R-3m PtCoO2(0001) on R-3c Fe2O3(01-12) was studied in ML-r2SCAN+rVV10 (remark: this method failed a lab check), where its work of separation W_sep equals 3.59 J/m².
Within ML-r2SCAN+rVV10, P63/mmc Mg(10-10) on R-3m GeSb2Te4(0001) (remark: this method failed a lab check) is found to have a work of separation W_sep of 0.66 J/m².
Within ML-r2SCAN+rVV10, Pm-3m YbIn(110) on P43212 Y2Ge2O7(101) (remark: this method failed a lab check) is found to have a work of separation W_sep of 2.04 J/m².
Within ML-r2SCAN+rVV10, A15 Nb₃Te(100) with a WC-type ZrTe(10-10) overlayer (remark: this method failed a lab check) is found to have a work of separation W_sep of 1.73 J/m².
Within ML-r2SCAN+rVV10, hexagonal MoTe₂(0001) with a rhombohedral Pt₃Te₄(0001) overlayer (remark: this method failed a lab check) is found to have a work of separation W_sep of 0.36 J/m².
Within ML-r2SCAN+rVV10, orthorhombic V₂MoO₈(010) with a MAX-phase V₂GaC(0001) overlayer (remark: this method failed a lab check) is found to have a work of separation W_sep of 4.09 J/m².
Within ML-r2SCAN+rVV10, monoclinic Te₂O₅(001) with a fluorite-type HgF₂(110) overlayer, lattice match 2 (remark: this method failed a lab check) is found to have a work of separation W_sep of 0.86 J/m².
tetragonal BaCu₂O₂(100) with a cubic ZnS(110) overlayer was studied in ML-r2SCAN+rVV10 (remark: this method failed a lab check), where its work of separation W_sep equals 0.76 J/m².
Within ML-r2SCAN+rVV10, tetragonal LuPO₄(100) with a hexagonal AuSn(10-10) overlayer (remark: this method failed a lab check) is found to have a work of separation W_sep of 0.45 J/m².
I-4 ZnIn2Se4(100) on Fm-3m YSe(100) was studied in ML-r2SCAN+rVV10 (remark: this method failed a lab check), where its work of separation W_sep equals 1.10 J/m².
Within ML-r2SCAN+rVV10, Pm-3m SrMnO3(100) on I4/mcm Ba3SiO5(001) (remark: this method failed a lab check) is found to have a work of separation W_sep of 2.32 J/m².
trigonal MgAl₂C₂(0001) with a SiO₂(001) [I-42d] overlayer was studied in ML-r2SCAN+rVV10 (remark: this method failed a lab check), where its work of separation W_sep equals 1.97 J/m².
Within ML-r2SCAN+rVV10, R-3 ZnPdF6(12-32) on Pnma LaAsTe(001) (remark: this method failed a lab check) is found to have a work of separation W_sep of 2.80 J/m².
rhombohedral Bi₄Te₃(10-14) with a zinc-blende ZnTe(111)B overlayer was studied in ML-r2SCAN+rVV10 (remark: this method failed a lab check), where its work of separation W_sep equals 0.58 J/m².
Within ML-r2SCAN+rVV10, P-4m2 InGaSb2(100) [zincblende (110)] on Fd-3m Y2Ti2O7(110) (remark: this method failed a lab check) is found to have a work of separation W_sep of 0.36 J/m².
Within ML-r2SCAN+rVV10, I4/mmm In(110) on P63/mmc InGaO3(10-12) (remark: this method failed a lab check) is found to have a work of separation W_sep of 1.13 J/m².
Within ML-r2SCAN+rVV10, orthorhombic V₂B₃(010) with a hexagonal WSe₂(0001) overlayer (remark: this method failed a lab check) is found to have a work of separation W_sep of 1.47 J/m².
Fm-3m Cu(100) on P213 RuSi(100) was studied in ML-r2SCAN+rVV10 (remark: this method failed a lab check), where its work of separation W_sep equals 3.35 J/m².
Within ML-r2SCAN+rVV10, P63/mmc K3As(0001) on P63/mmc AuSn(10-10) (remark: this method failed a lab check) is found to have a work of separation W_sep of 0.96 J/m².
cubic BAs(110) with a tetragonal MnIr(110) overlayer was studied in ML-r2SCAN+rVV10 (remark: this method failed a lab check), where its work of separation W_sep equals 3.07 J/m².
L10 MnPt(001) with a fcc Pt(111) overlayer was studied in ML-r2SCAN+rVV10 (remark: this method failed a lab check), where its work of separation W_sep equals 4.82 J/m².
Within ML-r2SCAN+rVV10, rock-salt TbAs(100) with an orthorhombic VB(111) overlayer (remark: this method failed a lab check) is found to have a work of separation W_sep of 2.08 J/m².
tetragonal AgInS₂(110) with a cubic SrS(100) overlayer, lattice match 2 was studied in ML-r2SCAN+rVV10 (remark: this method failed a lab check), where its work of separation W_sep equals 0.53 J/m².
CrB-type NiB(111) with a fcc Pt(111) overlayer, lattice match 3 was studied in ML-r2SCAN+rVV10 (remark: this method failed a lab check), where its work of separation W_sep equals 3.99 J/m².
cubic Pd₃Sn(111) with a hexagonal NbN(10-10) overlayer was studied in ML-r2SCAN+rVV10 (remark: this method failed a lab check), where its work of separation W_sep equals 1.99 J/m².
Within ML-r2SCAN+rVV10, tetragonal GeO₂(110) with a tetragonal WSi₂(001) overlayer (remark: this method failed a lab check) is found to have a work of separation W_sep of 1.70 J/m².
Within ML-r2SCAN+rVV10, cubic TiW(100) [bcc (100)] with an orthorhombic CaCl₂(010) overlayer (remark: this method failed a lab check) is found to have a work of separation W_sep of 0.93 J/m².
TiO₂(110) [P4₂/mnm] with a hexagonal MgTe(10-10) overlayer was studied in ML-r2SCAN+rVV10 (remark: this method failed a lab check), where its work of separation W_sep equals 0.70 J/m².
cubic GaN(111)A with a tetragonal Sn(110) overlayer was studied in ML-r2SCAN+rVV10 (remark: this method failed a lab check), where its work of separation W_sep equals 2.24 J/m².
Within ML-r2SCAN+rVV10, hexagonal BeO(10-10) with a rhombohedral GeSb₂Te₄(0001) overlayer (remark: this method failed a lab check) is found to have a work of separation W_sep of 0.32 J/m².
I4/mcm Ta5Ge3(110) on Fm-3m SnF3(100) was studied in ML-r2SCAN+rVV10 (remark: this method failed a lab check), where its work of separation W_sep equals 2.14 J/m².
orthorhombic Zr₂Se(010) with a monoclinic SrBi₂O₄(100) overlayer was studied in ML-r2SCAN+rVV10 (remark: this method failed a lab check), where its work of separation W_sep equals 1.59 J/m².